cubic ZrC (100) with a monoclinic CuAl (11-2) overlayer was studied in ML-r2SCAN+rVV10, where its shortest interfacial contact distance equals 1.95 Å.
Fd-3m LaRu2(110) on P42/mnm GeO2(110) was studied in ML-r2SCAN+rVV10, where its shortest interfacial contact distance equals 2.13 Å.
Within ML-r2SCAN+rVV10, tetragonal Cu2HgSiTe4 (001) with a CsCl-type HoHg (100) overlayer is found to have a shortest interfacial contact distance of 2.82 Å.
tetragonal Nb21S8 (110) with a cubic ScPd3 (111) overlayer was studied in ML-r2SCAN+rVV10, where its shortest interfacial contact distance equals 2.52 Å.
Within ML-r2SCAN+rVV10, tetragonal ThOS (001) with a tetragonal HfO2 (100) overlayer is found to have a shortest interfacial contact distance of 2.58 Å.
Within ML-r2SCAN+rVV10, cubic Cs2TeBr6 (100) with a tetragonal TeO2 (101) overlayer is found to have a shortest interfacial contact distance of 3.10 Å.
Fd-3m LiGa(110) on R3m InGaZnO4(11-20) was studied in ML-r2SCAN+rVV10, where its shortest interfacial contact distance equals 1.80 Å.
Within ML-r2SCAN+rVV10, orthorhombic Au2O3 (110) with a cubic LaCd (110) overlayer is found to have a shortest interfacial contact distance of 2.09 Å.
Within ML-r2SCAN+rVV10, P4/mmm SrNb4O6(001) on Fd-3m Ge(110), fit 3 is found to have a shortest interfacial contact distance of 2.87 Å.
Within ML-r2SCAN+rVV10, SnSe (010) [Cmcm] with an orthorhombic Nb3B4 (101) overlayer is found to have a shortest interfacial contact distance of 2.36 Å.
cubic BAs (100) with a monoclinic Lu2WO6 (100) overlayer was studied in ML-r2SCAN+rVV10, where its shortest interfacial contact distance equals 1.39 Å.
cubic NiMnSb (111) with a cubic LaMg (100) overlayer was studied in ML-r2SCAN+rVV10, where its shortest interfacial contact distance equals 2.64 Å.